crystal & symmetry & case & functional & remark & result \\
\hline
TiMoTc & #65 & - & ML-r2SCAN & - & shear elastic modulus 108 GPa \\
glassy scandium boron oxynitride (Sc$_{0.78}$B$_{0.22}$O$_{1.128}$N$_{0.248}$) & - & - & ML-r²SCAN with HSE06's shift & a learned potential made the glass; this method failed a lab check & estimated Tauc band gap 4.2 eV \\
ZrPbO$_{3}$ & #148 & (0001) slab & ML-r2SCAN & - & VBM depth below vacuum 5.0 eV \\
Li$_{5}$InO$_{4}$ & #10 & (100) slab, from the bulk band edges & ML-HSE06 & - & VBM depth below vacuum 5.6 eV \\